Q: What does ML-r2SCAN give for LuOsH₅ (space group Cmcm)?
A: The electron band mass is 0.75 m_0.

Q: What does ML-r2SCAN give for Zn3Cd2Si5Ge5O25 (space group P3m1)?
A: The electron band mass is 0.38 m_0.

Task: estimate the ML-r2SCAN+rVV10, without spin-orbit coupling, over all directions result for P₂SeS₂ (space group Pnma).
Answer: electron band mass 0.56 m_0

Q: What does ML-r2SCAN+rVV10 give for SrH8C10O6F4 (space group P-1)?
A: The electron band mass is 6.7 m_0.

Task: estimate the ML-r2SCAN+rVV10 result for Ba3Bi2O6 (space group C2/m).
Answer: electron band mass 0.68 m_0

Task: estimate the ML-r2SCAN+rVV10 result for CsAuSe₄ (space group P2₁2₁2₁).
Answer: electron band mass 0.84 m_0

Task: estimate the ML-r2SCAN result for Bi₁₄O₁₆(SO₂)(SO₄)₄ (space group C2).
Answer: electron band mass 1.20 m_0

Q: What does ML-r2SCAN+U give for LaCrAuO₆ (space group P-31c)?
A: The electron band mass is 4.2 m_0.

Q: What does ML-r2SCAN+rVV10 give for LiNd₃As₂Se₂ (space group P-4m2)?
A: The electron band mass is 0.31 m_0.

Q: What does ML-r2SCAN+U give for VZn₂MoS₄O₁₄ (space group P2₁)?
A: The electron band mass is 5.8 m_0.

Task: estimate the ML-r2SCAN+rVV10 result for Tl₂HfSe₃ (space group P2₁/m).
Answer: electron band mass 0.77 m_0

Task: estimate the ML-r2SCAN result for Li₆RuH₈ (space group Fm-3m).
Answer: electron band mass 0.59 m_0

Q: What does ML-r2SCAN give for K₂La(NSe₃)₅·2H₂O (space group Fdd2)?
A: The electron band mass is 1.63 m_0.

Q: What does ML-r2SCAN+rVV10 give for BaCu₁₄O₈ (space group F222)?
A: The electron band mass is 1.43 m_0.

Task: estimate the ML-r2SCAN+U result for KCoBiF₆ (space group C2/c).
Answer: electron band mass 10.7 m_0

Task: estimate the ML-r2SCAN result for Bi₃NbS₇ (space group C222₁).
Answer: electron band mass 0.54 m_0

Task: estimate the ML-r2SCAN+U result for Ag₂HfSiO₅ (space group P4/nmm).
Answer: electron band mass 0.44 m_0

Task: estimate the ML-r2SCAN+rVV10 result for RbZr2Tl2AgBr12 (space group P1).
Answer: electron band mass 4.4 m_0

Task: estimate the ML-r2SCAN+rVV10 result for C₄H₄O₃N₂ (space group C2/m).
Answer: electron band mass 3.5 m_0

Q: What does ML-r2SCAN give for NaCuHf2Se5 (space group Cmcm)?
A: The electron band mass is 0.68 m_0.

Q: What does ML-r2SCAN give for GaSb₃O₆ (space group Cc)?
A: The electron band mass is 1.26 m_0.

Q: What does ML-r2SCAN give for CaAsO₂Br (space group P2₁/m)?
A: The electron band mass is 0.94 m_0.

Task: estimate the ML-r2SCAN+rVV10 result for Cs₆KI₂Cl₃ (space group P1).
Answer: electron band mass 0.47 m_0

Q: What does ML-r2SCAN give for FrRbNaCoF₆ (space group C2)?
A: The electron band mass is 47 m_0.